Surrogate-model predictions for known or invented materials

With ML-r2SCAN+rVV10 with HSE06 band edges, we obtain for P63/mmc Cr2AlC(10-10) on P-3m1 SrMg2As2(0001) (remark: this method failed a lab check) a hole barrier of 1.02 eV.
With ML-r2SCAN+rVV10, we obtain for ordered Te₁.₂Se₀.₈P (P6₃/mmc) a longitudinal sound speed of 2.77 km/s.
Calculations on RbBa₃LaV₃Se₁₆ (Immm) with ML-r2SCAN+rVV10 shifted to the HSE06 gap yield an onset of direct absorption at 1 per μm of 1.50 eV.
With ML-r2SCAN, we obtain for TiCuSi2Sn10Pd24 (P-1) a largest spin moment within a sphere of 0.68 μB.
Calculations on GeTe2 (P-3m1) with ML-r2SCAN+rVV10 yield an interband ε2 (0.5 eV) of 56.
With ML-r2SCAN, we obtain for La2Pd2Zn3 (C2/m) (remark: probably metallic, and in good metals electrons carry most of the heat) a minimum lattice thermal conductivity of 0.553 W/(m K).
With ML-r2SCAN, we obtain for Co₃Ni₉Ru₂Rh₄W₆ (Cm) a volume of 12.5 Å³ per atom.
Calculations on MgSe (P4₂/mnm) (at a temperature of 300 K) with ML-r2SCAN+rVV10 yield a frequency below which heat is carried (50%) of 51.9 cm-1.
With ML-r2SCAN, we obtain for Sr2IrIn3 (P63/mmc) a transverse sound speed of 2.20 km/s.
With ML-r2SCAN shifted to the HSE06 gap, we obtain for SrMg₂In₆O₁₂ (P6̄) a refractive index at 589 nm (along c) of 2.02.
With ML-r2SCAN, we obtain for K₂Mg₂O₃ (I2₁3) a largest longitudinal d of 1.1 pC/N.
Calculations on the cerium(111)/orthorhombic perovskite-type calcium zirconate (001) interface with ML-r2SCAN+rVV10 (remark: this method failed a lab check) yield a work of adhesion (at most twice the metal's surface energy) of 1.71 J/m².
Calculations on Pr₂Zn₉InCu₆Te₃ (I4mm) with ML-r2SCAN+rVV10 yield a cohesive energy with spin-orbit coupling of 3.04 eV/atom.
Calculations on TbTmGe₆ (Pm3̄m) with ML-r2SCAN yield a Young's modulus of 71 GPa.
With ML-r2SCAN, we obtain for Ca2Pt5Al2 (P4/mmm) a reflectance (650 nm) of 61.2 %.
With ML-r2SCAN+rVV10, we obtain for Ag₂N₂Se₃ (P1̄) a density of 5.07 g/cm³.
With ML-HSE06+D3, we obtain for Cu₃Sb₃H₈F₁₆ (P1) a volume of 12.9 Å³ per atom.
Calculations on SrMg₄ (P1̄) with ML-r2SCAN yield a cohesive energy of 1.74 eV/atom.
Calculations on ZrTa₃C₂ (P3̄m1) with ML-r2SCAN yield a resistivity times mean free path along worst axis of 27.3 ×10⁻¹⁶ Ω m².
With ML-r2SCAN+rVV10, we obtain for the (110) surface of Rb2TiBr6 (Fm-3m) a predicted gap at face of 1.71 eV.
Calculations on Ba₂H₃Cl (P3̄m1) with ML-r2SCAN + SOC yield a valence spin splitting of 0.00 meV.
Calculations on IrAl₁₄ (P4₂/mnm) with ML-r2SCAN yield an absorption of a small sphere in water (700 to 1350 nm) of 1.40 μm²/μm³.
Calculations on Nd₂BaTiO₆ (P2₁/c) with ML-r2SCAN shifted to the HSE06 gap yield a refractive index at long wavelengths of 2.07.
With ML-r2SCAN, we obtain for Sr3Pd4Fe4 (Immm) a Debye temperature of 249 K.